Estimates for ideal, clean interfaces

According to ML-predicted r2SCAN+rVV10, a film of orthorhombic silver metasilicate (001) on orthorhombic rubidium tetrachlorozincate (001) has a work of separation of 0.56 J/m².
At the ML-predicted r2SCAN+rVV10 level, a film of cubic LaCd(111) on tetragonal magnesium fluoride (101) (remark: this method failed a lab check: work of separation) shows a work of separation of 0.85 J/m².
At the ML-predicted r2SCAN+rVV10 level, the sodium oxide (110)–CuAu(101) interface (remark: this method failed a lab check: a work of adhesion's change between two substrates) shows a work of separation of 1.01 J/m².
At the ML-predicted r2SCAN+rVV10 level, a film of cubic yttrium monoselenide (100) on hexagonal chromium aluminum carbide (0001) shows a work of separation of 2.14 J/m².
At the ML-predicted r2SCAN+rVV10 level, a film of cubic HoTl(100) on tetragonal copper zinc germanium sulfide (001) (remark: this method failed a lab check: work of separation) shows a work of separation of 3.29 J/m².
At the ML-predicted r2SCAN+rVV10 level, a film of hexagonal niobium diselenide (0001) on orthorhombic nickel monosilicide (111) shows a work of separation of 1.52 J/m².
At the ML-predicted r2SCAN+rVV10 level, the ceria(111)–lithium(110) interface (remark: this method failed a lab check: a work of adhesion's change between two substrates) shows a work of separation of 2.08 J/m².
At the ML-predicted r2SCAN+rVV10 level, Cu3Au(111) on YB2(10−11) (aluminium diboride structure) (remark: this method has passed no lab check, and failed one on pairs that react) shows a work of separation of 2.8 J/m².